Neural-network predictions for real and hypothetical materials:

ML-r2SCAN+rVV10 with HSE06 band edges predicts that monoclinic BaBiO$_3$ (111) on a cubic La$_2$O$_3$ (110) substrate has a valence offset (film less substrate) of 1.27 eV. ML-HSE06 gives BaHo$_2$NiO$_5$ [Immm] an electronic permittivity of 4.10. ML-r2SCAN predicts that W$_2$TeB$_2$(111) [Cmmm] has a work function of 4.45 eV. ML-r2SCAN+rVV10 with HSE06 band edges gives I-42d CuAlS2(110) on Fm-3m Cs2PbCl6(110) a valence offset (film less substrate) of 1.48 eV. ML-HSE06 gives BaCaGePb [P6$_3$/mcm] an estimated band gap of 0.00 eV. ML-r2SCAN gives Pd3Y2S2 [C2/m] an estimated band gap of 0.00 eV. ML-HSE06 + SOC predicts that In0.375Al0.0625Ga0.5625As/In0.1875Al0.75Ga0.0625As on InP(110) (remark: this method failed a lab check) has a hole barrier from the first layer into the second of 0.31 eV. ML-r2SCAN gives La$_2$Pd$_4$AuSi$_3$ [P$\bar{4}$m2] a plasma frequency of 4.23 eV. ML-r2SCAN+rVV10 predicts that the orthorhombic BiTi$_8$O$_7$ (010)/hexagonal MoP (10$\bar{1}$1) interface (remark: this method failed a lab check) has a work of separation of 2.77 J/m². ML-r2SCAN+rVV10 with HSE06 band edges predicts that single-layer WSSe (S side down)/Ag (111) (remark: this method failed a lab check) has an electron barrier of 0.33 eV. ML-r2SCAN gives Ti2NbSnN [Cmcm] a shear modulus of 58 GPa. ML-HSE06 predicts that Y$_4$AuO$_4$F$_7$ [C2/c] has an estimated band gap of 3.82 eV. ML-r2SCAN predicts that the (111) surface of MgTa2N4 [Fd-3m] (from the bulk band edges) has an ionization energy of 3.28 eV. ML-r2SCAN predicts that BiInS$_3$ [Pna2$_1$] has an electronic permittivity of 8.7. ML-r2SCAN predicts that CsBe2I5 [P31m] has a hole mass of 2.31 m_e. ML-r2SCAN+rVV10 gives Fm-3m KF(100) on P-4m2 InGaAs2(112) [zincblende (110)], fit 4 (remark: this method failed a lab check) a work of separation of 0.23 J/m².